crystal & functional & remark & dens. [g/cm3] \\
\hline
amorphous Ge68Y32 oxynitride with 69% N & ML-r2SCAN+rVV10 & a learned potential made the glass & 5.1 \\